formula & symmetry & theory & estimated bandgap energy [eV] \\
\hline
FrKGe$_{2}$ & P-62m, hexagonal & ML-r2SCAN+rVV10 & 1.2 \\